We used a machine-learned model to estimate what the named method would give for every value below; these are not calculations or measurements. Some random noise has been added.

Based on surrogate r2SCAN, the solute segregation energy (energy with the dopant at its preferred interface site less that with it in the semiconductor) for an extra B atom between lattice sites sitting between the TiSi film and the SiGe(001) surface (remark: an idealized interface) is estimated at about -3.9 eV.
Question: For one F atom in an interstitial position at the interface of YTe (relaxed from COD 9008769) on Si(111) (remark: an idealized interface), what is the best-site segregation energy (interface minus semiconductor interior) in surrogate r2SCAN? Answer: about -3.3 eV.
Q: What is the surrogate r2SCAN interfacial segregation energy for an interstitial Na atom at the plane of contact between VPt2 (relaxed from COD 1538092) and Si(110) (remark: an idealized interface)? A: about -1.9 eV.
The surrogate r2SCAN prediction for the dopant segregation energy of Al at an interstitial site in the interfacial region of LaGe (relaxed from COD 7222537)/Si(110) (remark: an idealized interface) is about -2.29 eV.
